# ML estimates for materials that may not exist (not first-principles results)

1. Ga4Ir2Si3 [C2/m, monoclinic]: ML-r2SCAN Ranganathan–Ostoja-Starzewski anisotropy index 1.03
2. CaLaNiGa [R3m, rhombohedral]: ML-r2SCAN+rVV10 Ranganathan–Ostoja-Starzewski anisotropy index 3.4
3. Sc2Ni12Ge7 [P-6, hexagonal]: ML-r2SCAN Ranganathan–Ostoja-Starzewski anisotropy index 0.35
4. Fe2ScTe2 [P-3m1, trigonal]: ML-r2SCAN Ranganathan–Ostoja-Starzewski anisotropy index 2.06